Machine-learning estimates:

When glassy nickel-boron (58 at.% Ni and 42 at.% B) is calculated with ML-DFT-r2SCAN (remark: a learned potential made the glass; the modulus is about 15% above a fully relaxed glass's), the Young's modulus is 174 GPa.